These calculated values have been blurred a little, so none is exact

formula	symmetry	system	method	remark	result
ordered Hf0.5Zr0.5O2	Pc	substitutional carbon on the oxygen site complexed with substitutional carbon on the oxygen site, modeled as an ordered alloy	approximate HSE06 hybrid DFT	a level of C_O–C_O may be missing	charge-state transition level (0/2+) referenced to the VBM 3.48 eV
monoclinic zirconia	P21/c	substitutional strontium on the zirconium site complexed with substitutional strontium on the zirconium site	approximate HSE06 hybrid DFT	the host may rearrange around Sr_Zr–Sr_Zr(-2)	charge-state transition level (4-/2-) referenced to the VBM 2.43 eV
monoclinic gallium oxide	-	substitutional beryllium on the gallium site complexed with a gallium vacancy	approximate HSE06 hybrid DFT	Be_Ga–v_Ga(-4) may not be converged; Be_Ga–v_Ga can rearrange into a lower defect	charge-state transition level (4-/3-) under the CBM 1.42 eV
alpha-gallium nitride	-	substitutional carbon on the gallium site complexed with substitutional calcium on the gallium site	approximate HSE06 hybrid DFT	-	pair binding energy (neutral pair from neutral constituents, > 0 is attractive) 3.73 eV
diamond-cubic Ge	Fd-3m	N on Ge's site next to P on Ge's site	approximate HSE06 hybrid DFT	-	pair binding energy (Fermi level in the middle of the gap, > 0 is attractive) 1.03 eV
hafnium silicate (HfSiO4)	I41/amd	substitutional boron on the silicon site complexed with substitutional titanium on the hafnium site	approximate HSE06 hybrid DFT	the host may rearrange around B_Si–Ti_Hf(+2)	pair binding energy (Fermi level at the valence band maximum, > 0 is attractive) 0.41 eV
4H-silicon carbide	P63mc	substitutional beryllium on the silicon site complexed with substitutional titanium on the silicon site	approximate HSE06 hybrid DFT	-	pair binding energy (Be_Si (q = -2) + Ti_Si (q = 0) → (Be_Si–Ti_Si) (q = -2), > 0 is attractive) 0.17 eV
zinc-blende GaAs	F-43m	Be on Ga's site next to Te on As's site	approximate HSE06 hybrid DFT	-	pair binding energy (Be_Ga (q = -1) + Te_As (q = +1) → (Be_Ga–Te_As) (q = 0), > 0 is attractive) 0.45 eV
alpha-alumina	-	substitutional hafnium on the aluminum site complexed with an aluminum vacancy	approximate HSE06 hybrid DFT	the host may rearrange around v_Al(+1); v_Al can rearrange into a lower defect	pair binding energy (Hf_Al (q = +1) + V_Al (q = +1) → (Hf_Al–V_Al) (q = +2), > 0 is attractive) 0.26 eV
bixbyite indium oxide	Ia-3	substitutional zirconium on the indium site complexed with a native oxygen interstitial	approximate HSE06 hybrid DFT	-	pair binding energy (Fermi level at the host's own trapped hole's level, > 0 is attractive) -0.62 eV
monoclinic hafnium oxide	P21/c	substitutional tin on the hafnium site complexed with lithium in an interstitial position	approximate HSE06 hybrid DFT	-	charge-state transition level (-/+) referenced to the VBM 4.18 eV
cubic BAs	F-43m	Si on B's site next to interstitial H	approximate HSE06 hybrid DFT	-	pair binding energy (Fermi level at the valence band maximum, > 0 is attractive) -0.19 eV
hexagonal lanthanum oxide	-	substitutional nitrogen on the oxygen site complexed with hydrogen in an interstitial position	approximate HSE06 hybrid DFT	-	charge-state transition level (2-/0) referenced to the VBM 4.34 eV
hexagonal boron nitride	-	nitrogen-on-boron antisite complexed with hydrogen in an interstitial position	approximate HSE06 hybrid DFT	-	pair binding energy (Fermi level in the middle of the gap, > 0 is attractive) 1.63 eV
diamond cubic Si	Fd-3m	Sn on Si's site next to interstitial C	approximate HSE06 hybrid DFT	-	pair binding energy (Sn_Si (q = 0) + C_i (q = 0) → (Sn_Si–C_i) (q = 0), > 0 is attractive) 0.27 eV
niobium (Nb)	Im-3m	diffusion of the Re_Nb-V_Nb complex, bcc	approximate r2SCAN meta-GGA	-	migration barrier for 3D percolation 1.77 eV
bixbyite scandium oxide	-	substitutional silicon on the scandium site complexed with hydrogen in an interstitial position	approximate HSE06 hybrid DFT	-	pair binding energy (Si_Sc (q = -1) + H_i (q = -1) → (Si_Sc–H_i) (q = -2), > 0 is attractive) -0.35 eV
cubic diamond (carbon)	-	substitutional arsenic atom complexed with a substitutional sulfur atom	approximate HSE06 hybrid DFT	As_C–S_C(0) has rearranged away from the named sites; the host may rearrange around As_C–S_C(0)	pair binding energy (As_C (q = 0) + S_C (q = 0) → (As_C–S_C) (q = 0), > 0 is attractive) 2.92 eV
magnesium oxide (MgO)	Fm-3m	hydrogen in an interstitial position complexed with hydrogen in an interstitial position	approximate HSE06 hybrid DFT	-	pair binding energy (Fermi level in the middle of the gap, > 0 is attractive) -0.33 eV
sinoite (disilicon dinitride oxide)	-	oxygen vacancy complexed with hydrogen in an interstitial position	approximate HSE06 hybrid DFT	the atom fills the vacancy	pair binding energy (neutral pair from neutral constituents, > 0 is attractive) 1.41 eV
WSe2	P63/mmc	Ru migration by the interstitial mechanism, bulk 2H, charge 0, unpaired electrons: 2	approximate HSE06 hybrid DFT	-	migration barrier in the (0 0 1) plane 1.25 eV
GeO2	P3121	La migration by the interstitial mechanism, α-quartz, charge +3	approximate r2SCAN meta-GGA	-	migration barrier along [0 0 1] 0.18 eV
CuAu-I ordered InGaAs2	P-4m2	Sn on In's site next to a vacancy of In, an ordered alloy	approximate HSE06 hybrid DFT	Sn_In–v_In can rearrange into a lower defect	charge-state transition level (2-/-) referenced to the VBM 0.5 eV
alpha-quartz SiO2	P3221	Ga on Si's site next to P on Si's site	approximate HSE06 hybrid DFT	-	pair binding energy (Ga_Si (q = -1) + P_Si (q = +1) → (Ga_Si–P_Si) (q = 0), > 0 is attractive) 1.62 eV